Estimated by a model fitted to DFT

fcc Ag(111) on a tetragonal Hf3Ge2(110) substrate / ML-estimated r2SCAN+rVV10 / work of separation: 2.7 J/m²
fcc Al(111) on a cubic CsPbF3(110) substrate / ML-estimated r2SCAN+rVV10 (remark: this method failed a lab check: work of separation) / work of separation: 0.73 J/m²
P-6m2 MoP(0001) on P42/mnm IrO2(101) / ML-estimated r2SCAN+rVV10 / work of separation: 5.03 J/m²
trigonal Ni2In3(0001) on a rhombohedral Ga2O3(0001) substrate / ML-estimated r2SCAN+rVV10 (remark: this method failed a lab check: work of separation) / work of separation: 1.29 J/m²
monoclinic Pd5B2(201) on an orthorhombic CsCuO(010) substrate / ML-estimated r2SCAN+rVV10 (remark: this method failed a lab check: work of separation) / work of separation: 0.83 J/m²
hexagonal PdTe(10-10) on a cubic TiN(100) substrate / ML-estimated r2SCAN+rVV10 / work of separation: 0.9 J/m²
P-6m2 WC(10-10) on Pna21 ZnCl2(010) / ML-estimated r2SCAN+rVV10 (remark: this method failed a lab check: work of separation) / work of separation: 0.59 J/m²
cubic Ca(110) on a rhombohedral As(0001) substrate / ML-estimated r2SCAN+rVV10 / work of separation: 1.97 J/m²
N-terminated MoN(11−20) with a CuAu(101) overlayer / ML-estimated r2SCAN+rVV10 (remark: this method has passed no lab check, and failed one on pairs that react) / work of separation: 1.56 J/m²
tetragonal TaP(101) on a Heusler Co2MnGe(111) substrate / ML-estimated r2SCAN+rVV10 / work of separation: 4.48 J/m²
fcc Cu(111) on an orthorhombic GeF2(011) substrate / ML-estimated r2SCAN+rVV10 (remark: this method failed a lab check: work of separation) / work of separation: 0.57 J/m²
cubic Rb2PtCl6(111) on a hexagonal Sc2O2S(0001) substrate / ML-estimated r2SCAN+rVV10 / work of separation: 0.42 J/m²
spinel MgSc2S4(100) on a rhombohedral ZnTiO3(10-14) substrate / ML-estimated r2SCAN+rVV10 / work of separation: 1.34 J/m²
orthorhombic ZrGeTe4(010) on a cubic GaP(110) substrate / ML-estimated r2SCAN+rVV10 / work of separation: 0.36 J/m²
cubic YIr2(111) on a tetragonal TiAl3(001) substrate / ML-estimated r2SCAN+rVV10 / work of separation: 3.82 J/m²
tetragonal SrNb4O6(001) on a cubic Pd3Sn(100) substrate / ML-estimated r2SCAN+rVV10 / work of separation: 1.92 J/m²
cubic ScAl3(111) on a tetragonal TaO2(101) substrate / ML-estimated r2SCAN+rVV10 / work of separation: 2.38 J/m²
cubic MgSe(100) on a hexagonal CaP(10-10) substrate / ML-estimated r2SCAN+rVV10 / work of separation: 1.01 J/m²
F-43m ZnS(110) on P4/nmm LaOF(001) / ML-estimated r2SCAN+rVV10 / work of separation: 0.94 J/m²
orthorhombic ZrGeTe4(010) on a monoclinic Pb2O3(100) substrate / ML-estimated r2SCAN+rVV10 / work of separation: 0.42 J/m²
hexagonal Re(0001) on a cubic Si(110) substrate / ML-estimated r2SCAN+rVV10 (remark: this method failed a lab check: work of separation) / work of separation: 3.9 J/m²
hexagonal LaCu2(0001) on a fergusonite GdNbO4(010) substrate / ML-estimated r2SCAN+rVV10 (remark: this method failed a lab check: work of separation) / work of separation: 1.33 J/m²
W(110) on CaCO3(10−14) (calcite structure) / ML-estimated r2SCAN+rVV10 (remark: this method failed a lab check: a work of adhesion's change between two substrates) / work of separation: 0.88 J/m²
tetragonal BaMoO4(001) on a tetragonal SnO(001) substrate / ML-estimated r2SCAN+rVV10 / work of separation: 0.4 J/m²
hexagonal TaSi2(0001) on a TiSi2-type RuAl2(001) substrate / ML-estimated r2SCAN+rVV10 (remark: this method failed a lab check: work of separation) / work of separation: 4.43 J/m²
cubic LaH2(111) on a tetragonal Ta3B2(111) substrate / ML-estimated r2SCAN+rVV10 / work of separation: 2.35 J/m²
rock-salt ThSe(100) on a CsCl-type NdCd(100) substrate / ML-estimated r2SCAN+rVV10 / work of separation: 1.43 J/m²
Im-3m Nb(110) on I-43m Pd16S7(110) / ML-estimated r2SCAN+rVV10 / work of separation: 4.16 J/m²
MoO2(100) with an Al(001) overlayer / ML-estimated r2SCAN+rVV10 (remark: this method has passed no lab check, and failed one on pairs that react) / work of separation: 2.2 J/m²
cubic BaMoO3(100) on a body-centered tetragonal In(101) substrate / ML-estimated r2SCAN+rVV10 / work of separation: 1.13 J/m²
cubic ScB12(100) on a hexagonal GaN(10-10) substrate / ML-estimated r2SCAN+rVV10 (remark: this method failed a lab check: work of separation) / work of separation: 2.86 J/m²
P42/mnm TiO2(110) on R-3m NaScO2(0001) / ML-estimated r2SCAN+rVV10 / work of separation: 0.56 J/m²